# Values estimated by a neural network for materials that may not exist

compound, functional, remark, interface separation energy [J m-2]
gallium(010) on a CuAl2-structured ditantalum silicide (101) substrate, ML-r2SCAN+rVV10, this method failed a lab check, 3.07
rhenium(0001) on a carbon(111) (diamond type) substrate, ML-r2SCAN+rVV10, this method failed a lab check, 2.63
platinum(111) on a La-terminated X1 oxyorthosilicate-structured lanthanum oxyorthosilicate (010) substrate, ML-r2SCAN+rVV10, this method failed a lab check, 1.07
titanium aluminide (101) on a TaN-terminated ε-Fe2N-structured ditantalum nitride (11−21) substrate, ML-r2SCAN+rVV10, this method failed a lab check, 3.77
lithium(110) on a lithium niobate-structured lithium niobate (11−20) substrate, ML-r2SCAN+rVV10, this method failed a lab check, 1.61
platinum(001) on an anti-anatase-structured dimolybdenum nitride (001) substrate, ML-r2SCAN+rVV10, this method failed a lab check, 4.17
Ru(0001) on CaF2(110) (fluorite structure), ML-r2SCAN+rVV10, this method failed a lab check, 0.60
Re(0001) on HfO2(001) (tetragonal zirconia structure), ML-r2SCAN+rVV10, this method failed a lab check, 1.56